Among its properties, AlFeSm intermetallic has an ML-estimated elastic constant C11 of 148 GPa.
Among its properties, Sc0.9La0.1IrGa has an ML-estimated elastic constant C11 of 179 GPa.
Among its properties, As2Br3Cl6K3 has an ML-estimated elastic constant C11 of 31.3 GPa.
Among its properties, Na3TlCd3F10 (sodium thallium cadmium fluoride) has an ML-estimated elastic constant C11 of 114 GPa.